# Values estimated by a neural network for possibly hypothetical materials (not first-principles results)

formula; symmetry; theory; result
Bi2AsSe4; R-3m; ML-r2SCAN+rVV10; imaginary part of the relative permittivity at 633 nm 32
NiAu3Ti2; Cmc21; ML-DFT-r2SCAN; E_form (SOC) -0.4 eV atom⁻¹
InAuO3; Cmmm; ML-DFT-r2SCAN; largest ωLO among the polar modes 728 cm⁻¹
SrMg5As4; Pca21; ML-r2SCAN+rVV10 and r2SCAN; Eb (electron polaron) 24 meV
ordered BeGeAs1.5P0.5; C2; ML-DFT-r2SCAN; first moment of the normalized phonon density of states 281 cm⁻¹
Zn2SrP2; Pnma; ML-r2SCAN+rVV10; first moment of the normalized phonon density of states 183 cm⁻¹
Ga5Fe; F-43m; ML-DFT-r2SCAN; imaginary part of the interband dielectric function at 2 eV 38
ordered Ca2Al0.75In0.25Rh; P-3m1; ML-DFT-r2SCAN; position of the reflectivity dip 549 nm